Surrogate-model predictions

Within ML-r2SCAN+rVV10, R-3m CuAlO2(11-20) on R-3m RbLuO2(0001) is found to have an interfacial work of separation of 0.35 J m⁻².